Estimates from a network trained on simulations for known or invented materials (not simulated directly):

In3AlCa8Ge4Sb4 (P-1) (at T = 300 K) was studied in ML-DFT-r2SCAN, where its LTC along the c-axis equals 1.38 W/(m·K). Within ML-DFT-r2SCAN, SiMn6LaN2 (P4/mmm) is found to have a C11 of 202 GPa. Within ML-DFT-HSE06, Na4MoO5 (I4/m) is found to have a below-bandgap Fresnel reflectance of 0.080. Within ML-DFT-r2SCAN, Mo4VY5 (P-4n2) is found to have an electronic DOS g(EF) of 0.83 per eV per atom. Na2Y6Se3S3 (P31m) was studied in ML-r2SCAN+rVV10, where its mean atomic volume equals 24.1 Å³/atom. Within ML-DFT-r2SCAN, NiAl2Pd6 (P-62m) is found to have a ρλ of 13.9 ×10⁻¹⁶ Ω m². Cu2MgLa9C12 (P3) was studied in ML-DFT-r2SCAN, where its imaginary part of the interband dielectric function at 1.5 eV equals 14.6. Within ML-r2SCAN+U shifted to the HSE06 gap, NiCoUO6 (P42nm) is found to have a photon energy at which the direct absorption coefficient reaches 1 μm⁻¹ of 2.10 eV. Te5Al8 (I-43m) was studied in ML-DFT-r2SCAN, where its vibrational free energy F_vib at T = 298 K equals -21 meV/atom. Within ML-DFT-r2SCAN, PtCoLa3 (C2/m) is found to have an energy of formation including the spin-orbit interaction of -0.45 eV atom⁻¹. MnInTi6 (P-6m2) was studied in ML-DFT-r2SCAN, where its bulk resistivity times mean free path along the axis where the product is largest equals 38.8 ×10⁻¹⁶ Ω m². Within ML-DFT-r2SCAN, TiC (Fm-3m) is found to have an imaginary part of the interband dielectric function at 2 eV of 16.8.